A fitted model's guesses for real and hypothetical materials

We ran ML-r2SCAN on the (001) surface of TiAgZn2 (P4/mmm) and found that its adsorption energy of F by r2SCAN is -1.02 eV.
We ran ML-r2SCAN with HSE06 band edges on Rh on AlGaN2(000-1) (remark: this method failed a lab check) and found that its electron barrier is 2.16 eV.
We ran ML-r2SCAN with HSE06 band edges on a Rh(Si) center in BaSi7P10 (P1) (growth conditions giving the lowest defect formation energy) (remark: further charges may be stable) and found that its formation energy with Fermi level in mid gap is 2.27 eV.
When a Va(C)[0] center in Hf4CN3 (P42/mnm) (carbon-rich environment) is calculated with ML-r2SCAN, the formation energy is 2.11 eV.
When CuAuGeSe3 (Pna21) is calculated with ML-r2SCAN+rVV10, the formation energy is -0.17 eV/atom.
We ran ML-r2SCAN+rVV10 on Ca5LaNi9 (P31m) and found that its bulk modulus is 63 GPa.
We ran ML-r2SCAN on a (13-1)-oriented surface of Ga2AlO4 (C2/m) (from the bulk band edges) and found that its ionization potential is 6.93 eV.
When melt-quenched amorphous Ag27S13Te60 is calculated with ML-r2SCAN+rVV10 (remark: a learned potential made the glass), the formation energy is 0.05 eV/atom.
When a (140)-oriented surface of MoOF4 (molybdenum oxytetrafluoride) (I4/m) is calculated with ML-r2SCAN+U+rVV10, the surface energy is 0.13 J/m2.
We ran ML-r2SCAN on Cu2AgBP8Se12 (C2/c) (at T = 300 K) and found that its isotopically pure lattice thermal conductivity is 0.53 W/(m K).
We ran ML-r2SCAN on the interface between Hf2Ni and In2AsP(110) and found that its interface energy is -0.33 J/m².
We ran an ML model of a dielectric-dependent hybrid + spin-orbit coupling on the junction between β-Al1.25In0.25Ga0.5O3 and β-(AlxGa1−x)2O3 (x = 0.375) on β-AlGaO3(−201) (remark: this method failed a lab check) and found that its hole barrier from the first layer into the second is 0.08 eV.